Source of all values: a machine-learned model estimating the named method's output, not calculations or measurements. Some random noise has been added.

Question: For the Sn(100)-on-AlF3(11-20) (rhombohedral trifluoride structure) interface carrying 7.7e14 atoms/cm² of Cl (remark: this method failed a lab check: a work of adhesion's change between two substrates), what is the relaxed work of separation (cost per unit area of detaching the film, with the impurity on the more favourable face) in surrogate r2SCAN+rVV10? Answer: 0.30 J/m².
We consider W(110) on Pd2Si(10-11) (Fe2P structure) with O impurities at 8.2e14 cm⁻² between them (remark: this method has passed no lab check, and failed one on pairs that react), for which the surrogate r2SCAN+rVV10 work of separation (relaxed, with the impurity staying on whichever surface gives the lower energy) is about 1.6 J/m².
The surrogate r2SCAN data give the relaxed work of separation (cost per unit area of detaching the film, with the impurity on the more favourable face) for O-ended PdCoO2(0001) (delafossite structure) coated with Rh(111), with 8.3e14 atoms/cm² of B at the boundary (remark: not checked against measurements) as about 3.4 J/m2.
Our surrogate r2SCAN+rVV10 estimate of the relaxed separation work (lower of the values for leaving the impurity on the film or on the substrate) for the Cd(0001)-on-baddeleyite-type ZrO2(111) interface carrying Ti at a dose of 8.8e14 cm^-2 (remark: this method failed a lab check: a work of adhesion's change between two substrates) is 2.4 J/m².
The surrogate r2SCAN+rVV10 data give the interfacial work of separation for Ag(001) on HfSi(111) (FeB structure) with Cl at 8.3 atoms per nm² trapped beneath the film (remark: this method has passed no lab check, and failed one on pairs that react) as about 0.67 J/m².
The short answer is that the surrogate r2SCAN relaxed interfacial work of separation for rock salt-type CaO(001) covered first with 8.8 atoms/nm² of Al and then with TiAl(101) (remark: not checked against measurements) is about 0.67 J/m².
Checked the surrogate HSE06 trap binding energy (last interstitial only, all species neutral, positive if trapped) for Zn at an interstitial site attached to a dopant-vacancy complex of composition PV in germanium and got about 4.65 eV.
Evaluating the pair dissociation energy (energy needed to split the neutral pair into isolated neutral defects) for an interstitial Cr atom as a nearest neighbour of Hf on the Cd sublattice in zinc-blende CdTe with surrogate HSE06 gives 1.6 eV.
Question: For Pd(001) on Al2O3(11-20) (corundum structure) with an amount of Cl equivalent to 0.89 ML between them (remark: not checked against measurements), what is the relaxed adhesion energy (work per area to split the interface, minimized over which surface keeps the impurity) in surrogate r2SCAN? Answer: 0.4 J/m2.
Surrogate r2SCAN relaxed work of adhesion for Pb(111)/B-ended aluminium diboride-type TaB2(0001) with an amount of S equivalent to 1.43 ML between film and substrate (remark: not checked against measurements): 0.4 J/m².
The surrogate HSE06 result for the pair binding energy (energy of the isolated neutral defects minus that of the neutral pair) of SiGe containing an extra S atom between lattice sites and an extra Nb atom between lattice sites as nearest neighbours is 0.7 eV.
We report the surrogate r2SCAN work of separation (relaxed, with the impurity staying on whichever surface gives the lower energy) for a layer of Ca(001) on a substrate of Ga2O3(100) (β-gallia structure) with 1.0e15 atoms/cm² of S sandwiched between them (remark: not checked against measurements) as about 0.91 J/m².
For reference, the surrogate r2SCAN interface segregation energy (lowest-energy interface site minus semiconductor bulk site) for one Ni atom in an interstitial position at the Si(001) face beneath a layer of amorphous Ga0.9Al0.1O1.5 (remark: an idealized interface; a learned potential made the glass) is -0.38 eV.
Note on interstitial W next to Ge substituting for Ca in fluorite CaF2 (remark: all defects neutral): pairwise binding energy with surrogate HSE06 is 1.44 eV.
In the surrogate r2SCAN description of the Bi(0001)-on-MoN-ended δ-MoN-type MoN(11-20) interface carrying 2.14 ML of B (remark: not checked against measurements), the relaxed work of separation (cost per unit area of detaching the film, with the impurity on the more favourable face) is 0.5 J/m².
Estimated segregation energy for an extra vanadium atom between lattice sites sitting between the NiGe film and the Si(111) surface (remark: an idealized interface) (surrogate r2SCAN): -2.1 eV.
